Surrogate-model predictions

compound & method & remark & work of separation (WoS) [J m⁻²] \\
\hline
RhTe(10$\bar{1}$0) on top of Au(111) & surrogate r2SCAN+rVV10 & - & 1.1 \\
PtCoO$_2$(0001) on top of GaAs(110) & surrogate r2SCAN+rVV10 & this method failed a lab check: work of separation & 3.56 \\
Dy(10$\bar{1}$0) on top of Nb$_3$Sn(110) & surrogate r2SCAN+rVV10 & - & 3.13 \\
La$_{10}$Si$_8$O$_3$(10$\bar{1}$0) on top of BaPd(010) & surrogate r2SCAN+rVV10 & - & 1.08 \\
MoSi$_2$(001) on top of VB(010) & surrogate r2SCAN+rVV10 & - & 4.51 \\
hexagonal Co(0001) on top of RbSmS$_2$(0001) & surrogate r2SCAN+rVV10 & this method failed a lab check: work of separation & 0.36 \\
P63/mmc NiSb(10-10) on Fm-3m ScSe(100) & surrogate r2SCAN+rVV10 & - & 1.17 \\
Pt(111) on top of TiAl$_3$(101) & surrogate r2SCAN+rVV10 & - & 5.07 \\
NdCd(111) on top of LuRh$_2$(111) & surrogate r2SCAN+rVV10 & - & 3.97 \\
YH$_2$(111) on top of hexagonal ZnS(0001)A [4H polytype] & surrogate r2SCAN+rVV10 & this method failed a lab check: work of separation & 1.04 \\
Ni$_2$In$_3$(01$\bar{1}$1) on top of cubic C(111) & surrogate r2SCAN+rVV10 & this method failed a lab check: work of separation & 2.82 \\
Zr(0001) on top of Zr$_3$AlN(001) & surrogate r2SCAN+rVV10 & - & 3.67 \\
Y$_2$O$_3$(110) on top of K$_2$Pt(110) & surrogate r2SCAN+rVV10 & - & 1.03 \\
P6/mmm ThNi2(10-10) on P-3m1 SrZn2P2(10-11) & surrogate r2SCAN+rVV10 & this method failed a lab check: work of separation & 2.13 \\
P63/mmc Nb2AlC(0001) on Fddd BaAu2P4(001) & surrogate r2SCAN+rVV10 & this method failed a lab check: work of separation & 3.86 \\
Ti$_5$Si$_3$(0001) on top of PbSe(111) & surrogate r2SCAN+rVV10 & this method failed a lab check: work of separation & 2.32 \\